1. Fe1 Mn2 Si1 [I4/mmm, tetragonal], (118)-oriented surface: ML-r²SCAN E_vac − EF 4.16 eV
2. MgTiPt2 [P4/mmm], (001) surface: ML-GGA-PBEsol E_vac − EF 3.47 eV